Machine-learning estimates, not calculations

Fm-3m MgO(100) on I4/mcm SrS2(001) was studied in ML-r²SCAN+rVV10, where its work of separation (WoS) equals 0.32 J/m^2. Within ML-r²SCAN+rVV10, a film of Ti<sub>3</sub>Al(0001) on Al<sub>6</sub>Ge<sub>5</sub>(10-11) (remark: this method failed a lab check: work of separation) is found to have a work of separation (WoS) of 3.01 J/m^2. a film of GdAlO<sub>3</sub>(001) on Bi<sub>4</sub>Ge<sub>3</sub>O<sub>12</sub>(110) was studied in ML-r²SCAN+rVV10, where its work of separation (WoS) equals 1.9 J/m^2. Within ML-r²SCAN+rVV10, a film of rhombohedral GeTe(11-20) on Cu<sub>2</sub>HgSiTe<sub>4</sub>(110) is found to have a work of separation (WoS) of 0.67 J/m^2. Within ML-r²SCAN+rVV10, a film of Ta<sub>3</sub>B<sub>2</sub>(100) on ZrPtGe(001) is found to have a work of separation (WoS) of 3.7 J/m^2. Within ML-r²SCAN+rVV10, a film of NbIr<sub>3</sub>(110) on SrMnO<sub>3</sub>(110) (remark: this method failed a lab check: work of separation) is found to have a work of separation (WoS) of 3.2 J/m^2. a film of NbSi<sub>2</sub>(0001) on Zr<sub>5</sub>Al<sub>3</sub>C(0001) was studied in ML-r²SCAN+rVV10, where its work of separation (WoS) equals 3.61 J/m^2. Within ML-r²SCAN+rVV10, a film of Hf<sub>2</sub>S(0001) on RbSmO<sub>2</sub>(10-11) (remark: this method failed a lab check: work of separation) is found to have a work of separation (WoS) of 0.95 J/m^2. Within ML-r²SCAN+rVV10, I4/mmm WSi2(101) on P-31m BaSb2O6(11-20) (remark: this method failed a lab check: work of separation) is found to have a work of separation (WoS) of 2.41 J/m^2. a film of Au(111) on Cs(100) was studied in ML-r²SCAN+rVV10, where its work of separation (WoS) equals 1.22 J/m^2. Within ML-r²SCAN+rVV10, a film of Ta<sub>4</sub>N<sub>5</sub>(100) on TaTe<sub>4</sub>(100) is found to have a work of separation (WoS) of 1.32 J/m^2. Within ML-r²SCAN+rVV10, a film of hexagonal C(0001) on TaSb<sub>2</sub>(10-1) is found to have a work of separation (WoS) of 0.33 J/m^2.